Properties predicted by machine learning for real and hypothetical materials (not first-principles results):

ML-HSE06 + SOC run on AlAs0.875Sb0.125/In0.1875Ga0.8125As0.9375P0.0625 on GaP(001) (remark: this method failed a lab check) finished: VBO (AlAs0.875Sb0.125 relative to In0.1875Ga0.8125As0.9375P0.0625) = -0.32 eV
ML-r²SCAN run on La4Au3Bi in I4/mmm, no. 139 finished: plasma frequency = 3.18 eV